Surrogate-model predictions

Q: What does ML-estimated HSE06 give for Hf hopping between interstitial positions in SiC [P63mc, #186] (4H, +1 charge state)?
A: The migration barrier is 2.15 eV.

Task: estimate the surrogate r2SCAN result for vanadium migration by the interstitial mechanism in CdTe [F-43m] (zinc-blende, charge +2).
Answer: migration barrier 0.96 eV

Q: What does surrogate r2SCAN give for Se migration by the interstitial mechanism in HfO2 [P21/c] (monoclinic, charge 0)?
A: The migration barrier is 1.8 eV.

Task: estimate the ML-estimated r2SCAN result for Ba migration by the interstitial mechanism in MgO [Fm-3m] (rock-salt, charge +2).
Answer: migration barrier 2.41 eV

Q: What does ML-estimated HSE06 give for Al hopping between interstitial positions in GeO2 [P3121, #152] (α-quartz, -1 charge state)?
A: The migration barrier is 1.93 eV.